Estimated by a model fitted to DFT

We ran surrogate r²SCAN+rVV10 on BaS(100) [Fm-3m] covered by MoP(10-10) [P-6m2] (remark: this method failed a lab check: work of separation) and found that its work of separation is 0.68 J/m².